# A fitted model's guesses for materials that may not exist (not simulated directly)

Calculations on Y2CuO6 (R3) with ML-HSE06 yield an estimated band gap of 1.65 eV.

Calculations on the YPO4(100)/Ag(111) interface with ML-r²SCAN+rVV10 with HSE06 band edges yield an electron barrier of 3.57 eV.

With ML-r2SCAN, we obtain for a Mg2Be2Cr4HgSe11(001) slab (P2/m, no. 10) a surface energy of 0.42 J/m².

Calculations on amorphous Se0.57S0.27Ti0.16 with ML-r²SCAN+rVV10 (remark: a learned potential made the glass) yield a formation energy of -0.38 eV/atom.

With ML-r2SCAN, we obtain for Ba3F4 (I4/mmm, no. 139) a plasma frequency of 2.52 eV.

With ML-r2SCAN, we obtain for PbZr2TeN2 (P4/nmm, no. 129) a shear modulus of 27.6 GPa.

Calculations on La2GaGe3P6Rh12 (I-4) with ML-r²SCAN+rVV10 yield a shear modulus of 60 GPa.

Calculations on Mn14H10O2N2Cl2 (P-1) with ML-r²SCAN+rVV10 yield a hole mass of 4.9 m_e.

With ML-r²SCAN+rVV10, we obtain for amorphous Si62B33P5 oxide (remark: a learned potential made the glass) a formation energy of -2.80 eV/atom.

Calculations on an AgIn3As2Te2(001) slab (P-4m2, no. 115) with an ML model of the study of adsorption in HSE06+D4 (starting from r²SCAN+rVV10's structures) yield an adsorption energy of O by HSE06+D4 of 2.02 eV.

With ML-HSE06, we obtain for a native Te interstitial (Te_i) in CdZnTe2 (Pna21, no. 33) (remark: further charges may be stable) a transition level above valence band (0/-1) of 1.65 eV.

With ML-LDA, we obtain for Cr4Ru2IrPt (Pmmn) a formation energy of -0.08 eV per atom.

With ML-r²SCAN+rVV10 with HSE06 band edges, we obtain for antiperovskite Sr3BiN(110) covered by cubic NaCl(100) a valence offset (film less substrate) of -5.58 eV.

With ML-r²SCAN with HSE06 band edges, we obtain for Nb5Si3 on InGaAs2(001) (remark: this method failed a lab check) an electron barrier of -0.06 eV.

Calculations on Ca2PdGa (R3m, no. 160) with ML-r²SCAN+rVV10 yield an estimated band gap of 0.00 eV.

With ML-r²SCAN+rVV10, we obtain for Os(0001) on Nb-ended NbB2(0001) (aluminium diboride structure) (remark: this method failed a lab check) a work of separation of 6.25 J/m².

With ML-r²SCAN+rVV10 with HSE06 band edges, we obtain for the hexagonal Zr(10-11)/cubic Lu2O3(100) contact, coincidence cell 3 (remark: this method failed a lab check) an electron barrier of 1.18 eV.

With ML-r²SCAN+U, we obtain for K2CuO2 (Immm, no. 71) a shear modulus of 19.3 GPa.

Calculations on a Sr atom occupying a Zn lattice site (SrZn) in Ag2CdZn3Ga2S8 (P1, no. 1) with ML-HSE06 (remark: further charges may be stable) yield a transition level above valence band (0/-1) of 3.01 eV.

With ML-r2SCAN, we obtain for LaY2ScTiGe3 (I4/mmm, no. 139) a bulk modulus of 78 GPa.

Calculations on the Ni_Ta + Ta_Ni antisite pair in TaNi2 (I4/mmm, no. 139) (charge: 0) with ML-r2SCAN yield an energy to exchange two nearby atoms of 2.71 eV.

With ML-r2SCAN, we obtain for an YGe2BiO6F2(10-10) slab (P-62c, no. 190) (from the bulk band edges) an ionization energy of 7.37 eV.

Calculations on ThSi (I41/amd) with ML-r2SCAN (remark: without LO-TO splitting) yield a highest zone-center phonon of 291 cm⁻¹.

Calculations on CeY2Fe2Si4Ni3 (Pn-3m) with ML-r2SCAN yield a bulk modulus of 115 GPa.